{"formula": "AgRhGe₂O₆", "sg": "No. 15", "case": "V_Ge defect", "xc": "ML-hybrid DFT (HSE06)", "remark": "further charges may be stable", "transition level ε(0/-) measured from the VBM [eV]": 0.88}
{"formula": "KBr(001)/Cu(111) interface", "xc": "ML-r2SCAN+rVV10 with HSE06 band edges", "n-type Schottky barrier [eV]": 2.43}
{"formula": "Y₁₁WF₃₆", "sg": "No. 1", "xc": "ML-DFT (r2SCAN)", "effective mass (holes) [m₀]": 48}
{"formula": "MnZn8Ga2Ag2S13", "sg": "I-4", "case": "(132) surface", "xc": "ML-r2SCAN+rVV10", "surface energy σ [J/m2]": 0.71}
{"formula": "Ca₂InTaO₆", "sg": "No. 11", "xc": "ML-DFT (r2SCAN)", "estimated Eg [eV]": 3.99}
{"formula": "YThF7", "sg": "P21/c", "xc": "ML-DFT (r2SCAN)", "me* [m₀]": 20.1}
{"formula": "Ti₃InN₂", "sg": "No. 194", "case": "V_N (q = 0) defect, under nitrogen-rich conditions", "xc": "ML-DFT (r2SCAN)", "defect formation energy [eV]": 3.77}
{"formula": "film of cubic Cu(111) on monoclinic Bi₂O₃(101̄)", "xc": "ML-r2SCAN+rVV10 with HSE06 band edges", "remark": "this method failed a lab check", "n-type Schottky barrier [eV]": 1.13}
{"formula": "La₄AlTl₂In₂Au", "sg": "No. 123", "case": "(001) face", "xc": "ML-DFT (PBEsol)", "E_vac − EF [eV]": 3.60}
{"formula": "tetragonal Cu₂HgGeS₄(001) covered by orthorhombic CaTiO₃(100)", "xc": "ML-r2SCAN+rVV10", "remark": "this method failed a lab check", "separation work [J/m2]": 0.57}
{"formula": "RbHMoO4", "sg": "Cc", "case": "Ir on H's site", "xc": "ML-r2SCAN with HSE06 band edges", "remark": "further charges may be stable", "transition level ε(+/0) measured from the VBM [eV]": 3.21}
{"formula": "Si₀.₄₉Ge₀.₂₇S₀.₂₄ glass", "xc": "ML-DFT (r2SCAN)", "remark": "a learned potential made the glass", "low-frequency dielectric constant": 14.0}
{"formula": "ScCu on α-Ga2O3(0001)", "xc": "ML-DFT (r2SCAN)", "interface energy E_int [J/m2]": -5.41}
{"formula": "ML PbI₂ supported on RhTe₂", "xc": "ML-r2SCAN+rVV10 with HSE06 band edges", "remark": "this method failed a lab check", "n-type Schottky barrier [eV]": 0.78}
{"formula": "MgV2GaO", "sg": "P4/mmm", "xc": "ML-DFT (r2SCAN)", "unscreened plasma frequency [eV]": 2.42}
{"formula": "Ag₂CdSiS₄", "sg": "No. 82", "xc": "ML-r2SCAN+rVV10", "isotope-pure κph at T = 300 K, averaged over directions (BTE, r2SCAN) [W/(m·K)]": 0.50}
{"formula": "In2F3", "sg": "C2/m", "xc": "ML-DFT (r2SCAN)", "electronic part of the relative permittivity (εel)": 4.29}
{"formula": "Cs₂RhOBr₅", "sg": "No. 1", "xc": "ML-r2SCAN+rVV10", "effective mass (holes) [m₀]": 6.0}
{"formula": "Pt3Zn on Ga2AsSb(001)", "xc": "ML-DFT (r2SCAN)", "interface energy E_int [J/m2]": -0.05}
{"formula": "Ti₁₀SbMo₄C₁₁", "sg": "No. 160", "xc": "ML-DFT (r2SCAN)", "orientation-averaged linear expansion coefficient α(300 K) [ppm/K]": 6.1}
{"formula": "iridium (Ir)", "sg": "No. 229", "case": "dilute limit of Ge doping", "xc": "ML-DFT (r2SCAN)", "enthalpy of dissolution of the solute from its elemental form [eV]": 0.41}
{"formula": "Sn on diamond(001)", "xc": "ML-r2SCAN with HSE06 band edges", "remark": "this method failed a lab check", "n-type Schottky barrier [eV]": 4.54}
{"formula": "MnGd2TiO6", "sg": "R3", "xc": "ML-hybrid DFT (HSE06)", "electronic part of the relative permittivity (εel)": 4.55}
{"formula": "TiAl(101) on GeO2(101) (rutile structure)", "xc": "ML-r2SCAN+rVV10 with HSE06 band edges", "n-type Schottky barrier [eV]": 0.31}